Calculated results with some random noise added

Calculations on Al replacing Ti neighboring an O vacancy defect in tetragonal strontium titanium trioxide with approximate DFT-HSE06 (remark: sensitive to the host's soft mode; the perfect host can distort, which the reference lacks) yield a binding energy of the complex (Fermi energy at the conduction band edge, positive if bound) of -0.01 eV.

With approximate DFT-HSE06, we obtain for Nb replacing Mo neighboring O replacing S in 2H-moly disulfide a binding energy of the complex (Fermi energy at the conduction band edge, positive if bound) of 0.63 eV.

With approximate DFT-HSE06, we obtain for S replacing O neighboring the F interstitial in monoclinic hafnium(IV) oxide (P2₁/c) (remark: S_O–F_i can rearrange into a lower defect; the host may rearrange around F_i(0); F_i can rearrange into a lower defect) a binding energy of the complex (neutral pair from neutral constituents, positive if bound) of 1.41 eV.

Calculations on Cl replacing O neighboring La replacing Zr in monoclinic zirconium(IV) oxide (P2₁/c) with approximate DFT-HSE06 (remark: the host may rearrange around Cl_O(+3); the host may rearrange around La_Zr(+1)) yield a binding energy of the complex ((Cl(O)–La(Zr)) (q = +4) formed from Cl(O) (q = +3) + La(Zr) (q = +1), positive if bound) of 0.55 eV.

Calculations on a Ga-vacancy complex in elemental silicon with approximate DFT-HSE06 yield a binding energy of the complex (Fermi energy at mid-gap, positive if bound) of 1.34 eV.

With approximate DFT-HSE06, we obtain for a divacancy (V2) in germanium a binding energy of the complex ((Vac(Ge)–Vac(Ge)) (q = -2) formed from Vac(Ge) (q = -1) + Vac(Ge) (q = -1), positive if bound) of 1.54 eV.

Calculations on C replacing O neighboring F replacing O in ordered Hf₀.₅Zr₀.₅O₂ (Pc) (alloy with ordered site occupancy) with approximate DFT-HSE06 yield a binding energy of the complex (neutral pair from neutral constituents, positive if bound) of 2.94 eV.

Calculations on Hf replacing Ga neighboring In replacing Ga in beta-gallium sesquioxide with approximate DFT-HSE06 yield a binding energy of the complex ((Hf(Ga)–In(Ga)) (q = +1) formed from Hf(Ga) (q = +1) + In(Ga) (q = 0), positive if bound) of 0.12 eV.

With approximate DFT-HSE06, we obtain for P replacing Si neighboring P replacing Si in zircon-type hafnium(IV) silicate (remark: some electrons of P_Si–P_Si(-6) may be the host's own; P_Si–P_Si(-6) may not be converged; the host may rearrange around P_Si–P_Si(-6); some electrons of P_Si(-3) may be the host's own) a binding energy of the complex ((P(Si)–P(Si)) (q = -6) formed from P(Si) (q = -3) + P(Si) (q = -3), positive if bound) of -0.76 eV.

With approximate DFT-HSE06, we obtain for Al replacing Sc neighboring Al replacing Sc in C-type scandium sesquioxide a binding energy of the complex ((Al(Sc)–Al(Sc)) (q = 0) formed from Al(Sc) (q = 0) + Al(Sc) (q = 0), positive if bound) of 0.07 eV.

Calculations on Be replacing Ga neighboring Si replacing As in gallium monoarsenide with approximate DFT-HSE06 yield a binding energy of the complex ((Be(Ga)–Si(As)) (q = 0) formed from Be(Ga) (q = -1) + Si(As) (q = -1) + 2 h⁺, positive if bound) of 0.13 eV.

With approximate DFT-HSE06, we obtain for Mg replacing B neighboring the H interstitial in hexagonal boron nitride a binding energy of the complex ((Mg(B)–Hᵢ) (q = 0) formed from Mg(B) (q = -1) + Hᵢ (q = +1), positive if bound) of 3.87 eV.